Estimated by a model fitted to DFT

We ran ML-predicted r²SCAN+rVV10 on a film of L21 Co$_{2}$MnAl(100) on orthorhombic Sb$_{2}$Se$_{3}$(100) (remark: this method failed a lab check: work of separation) and found that its work of separation is 2.06 J/m². When a film of cementite-type Cr$_{3}$C(001) on orthorhombic NiGe(011) is calculated with ML-predicted r²SCAN+rVV10, the work of separation is 4.39 J/m². We ran ML-predicted r²SCAN+rVV10 on a film of B2 YAg(111) on cubic Ba$_{3}$SnO(111) and found that its work of separation is 1.58 J/m². We ran ML-predicted r²SCAN+rVV10 on a film of tetragonal Ti$_{2}$N(110) on cubic VN(100) and found that its work of separation is 3.97 J/m². We ran ML-predicted r²SCAN+rVV10 on Cmcm VB(001) on P6/mmm ThIr5(11-21) and found that its work of separation is 5.48 J/m². When Imm2 Cu2GeTe3(121) on P4/mmm NbRu(110) is calculated with ML-predicted r²SCAN+rVV10, the work of separation is 2.66 J/m². We ran ML-predicted r²SCAN+rVV10 on a film of trigonal Sb$_{2}$Te(0001) on orthorhombic MgSiN$_{2}$(010) (remark: this method failed a lab check: work of separation) and found that its work of separation is 0.43 J/m². We ran ML-predicted r²SCAN+rVV10 on a film of B2 TiRe(100) on trigonal CaMg$_{2}$As$_{2}$(0001) (remark: this method failed a lab check: work of separation) and found that its work of separation is 1.98 J/m². When a film of hexagonal CuS(0001) on tetragonal Mo$_{5}$Si$_{3}$(110) is calculated with ML-predicted r²SCAN+rVV10, the work of separation is 3.04 J/m². When a film of fcc Cu(110) on cubic ZnSe$_{2}$(110) is calculated with ML-predicted r²SCAN+rVV10 (remark: this method failed a lab check: work of separation), the work of separation is 1.93 J/m². We ran ML-predicted r²SCAN+rVV10 on a film of A15 Cr$_{3}$Si(111) on cubic RbCl(100) (remark: this method failed a lab check: work of separation) and found that its work of separation is 0.58 J/m². When P4/mmm TiAlN2(001) [rock salt (100)] on Fm-3m CaS(100) is calculated with ML-predicted r²SCAN+rVV10 (remark: this method failed a lab check: work of separation), the work of separation is 0.84 J/m². When a film of cubic KMgF$_{3}$(110) on cubic InSb(110) is calculated with ML-predicted r²SCAN+rVV10, the work of separation is 0.4 J/m². When a film of cubic MgAu(110) on tetragonal Zr$_{2}$Si(211) is calculated with ML-predicted r²SCAN+rVV10, the work of separation is 2.44 J/m². When Pnma IrSi(011) on Pm-3m SrTl(110) is calculated with ML-predicted r²SCAN+rVV10, the work of separation is 2.22 J/m². We ran ML-predicted r²SCAN+rVV10 on a film of hexagonal Mg(10$\bar{1}$1) on zircon-type ZrSiO$_{4}$(110) (remark: this method failed a lab check: work of separation) and found that its work of separation is 1.12 J/m².